According to ML-r2SCAN, Sr2Ga5Sc3 (P-4m2) has an ω_p,min of 1.52 eV.
According to ML-r2SCAN, orthorhombic TaSn6Sb2Te2S (Cmmm) has an ω_p,min of 2.59 eV.